Estimates, from a fitted model

Columns: ML-estimated thermal conductivity [W/(m K)]; ML-estimated enthalpy of formation [eV/atom]; ML-estimated coefficient of linear thermal expansion [10⁻⁶/K]; ML-estimated bulk modulus [GPa]; ML-estimated volume per atom V₀ [Å³]
SiO0.08Se1.92: 2.72 -0.65 15.4 14.6 28.4
SeNdSb: 9.2 -1.56 14.0 69 26.5
Te0.9Fe0.1S: 1.39 -0.06 22.9 19.9 27.0
GaGeTe3: 1.04 -0.27 13.7 35.1 29.8
RbAg5Te3: 0.193 -0.34 27.6 34.6 26.7
Sm2Hf2O7 [Fd-3m, #227]: 1.94 -3.84 8.3 175 13.51
BSiCo2 [Fm-3m, #225]: 17.1 -0.39 10.4 244 9.35
BaGeSe3: 0.71 -1.22 15.0 27.8 29.6
Al0.1Ga0.9N: 32.0 -0.81 4.2 200 11.42
HgHCl: 0.82 -0.40 35.2 14.2 21.5
MoCoSi: 9.0 -0.47 8.5 234 12.49
MgGeP2: 21.5 -0.41 4.3 71 21.9
K4CuCl6: 1.05 -1.85 31.0 18.0 27.4
MnP2S6 [C2, #5]: 4.47 -0.49 14.1 24.6 21.8
Ni0.9384Cu0.0816O2: 18.0 -0.80 9.4 89 10.25
Ca1.008Mg0.984Co0.005Ru0.003C1.2Se0.8O6: 2.33 -2.19 16.0 70 12.08